Rough figures, taken from calculations and perturbed at random.

Modelling N on O's site next to a vacancy of O in rutile SnO2 (P42/mnm) with approximate DFT (r2SCAN), one finds that the lowest calculated energy vs. the NN pair (charge +1, separation 4.76 Å) is about 0.92 eV.
For Te on As's site next to a vacancy of In in CuAu-I ordered InGaAs2 (P-4m2, an ordered alloy), we find the approximate DFT (r2SCAN) lowest calculated energy vs. the NN pair (charge -2, separation 4.8 Å) to be about 0.56 eV.
For a Ga–As defect pair (Ga_Ge–As_Ge) in diamond-cubic Ge, the lowest calculated energy vs. the NN pair (charge 0, separation 4.01 Å) at the approximate DFT (r2SCAN) level of theory is 0.33 eV.
Approximate DFT (r2SCAN) | a vacancy–Mg defect pair (V_C–Mg_Si) in 4H-SiC (P6_3mc) | lowest calculated energy vs. the NN pair (charge -2, separation 3.61 Å) | 1.65 eV
Note on a Zr–C defect pair (Zr_Hf–C_O) in ferroelectric orthorhombic HfO2: lowest calculated energy vs. the NN pair (charge -2, separation 4.07 Å) with approximate DFT (r2SCAN) is 0.17 eV.
For a Sc–C defect pair (Sc_Zr–C_O) in monoclinic ZrO2, approximate DFT (r2SCAN) gives the lowest calculated energy vs. the NN pair (charge -3, separation 4.4 Å) as -0.30 eV.
The approximate DFT (r2SCAN) lowest calculated energy vs. the NN pair (charge +2, separation 3.73 Å) for C on Ga's site next to O on N's site in wurtzite GaN (P63mc) is about 1.07 eV.
System: a Si–B defect pair (Si_Hf–B_Si) in tetragonal HfSiO4 (I4_1/amd); functional: approximate DFT (r2SCAN); lowest calculated energy vs. the NN pair (charge -1, separation 4.65 Å): about 1.15 eV.
If approximate DFT (r2SCAN) is used for a vacancy–Si defect pair (V_O–Si_Sc) in cubic Sc2O3 (Ia-3), the resulting lowest calculated energy vs. the NN pair (charge +3, separation 4.2 Å) is 1.4 eV.
When a Hf–F defect pair (Hf_Al–F_O) in rhombohedral perovskite AlLaO3 is treated with approximate DFT (r2SCAN), the lowest calculated energy vs. the NN pair (charge +2, separation 4.34 Å) is -0.3 eV.
Density functional theory with approximate DFT (r2SCAN) puts the lowest calculated energy vs. the NN pair (charge -2, separation 4.52 Å) for a vacancy–S defect pair (V_Ga–S_P) in zinc-blende GaP (F-43m) at 0.83 eV.
According to approximate DFT (r2SCAN), the lowest calculated energy vs. the NN pair (charge -2, separation 4.54 Å) for a Ti–Mg defect pair (Ti_Hf–Mg_Hf) in monoclinic HfO2 (P2_1/c) equals 0.24 eV.
Note on a vacancy–As defect pair (V_N–As_N) in α-GaN: lowest calculated energy vs. the NN pair (charge +3, separation 4.5 Å) with approximate DFT (r2SCAN) is about 0.7 eV.
Modelling an Y–Ca defect pair (Y_Al–Ca_Al) in wurtzite AlN (P6_3mc) with approximate DFT (r2SCAN), one finds that the lowest calculated energy vs. the NN pair (charge -1, separation 4.37 Å) is -0.33 eV.
The approximate DFT (r2SCAN) value of the lowest calculated energy vs. the NN pair (charge +2, separation 5.13 Å) for a Hf–Hf defect pair (Hf_In–Hf_In) in bixbyite In2O3 (Ia-3) is -0.4 eV.
Question: For a Sb–P defect pair (Sb_Si–P_Si) in diamond cubic Si, what is the lowest calculated energy vs. the NN pair (charge +2, separation 4.52 Å) in approximate DFT (r2SCAN)? Answer: about -0.24 eV.
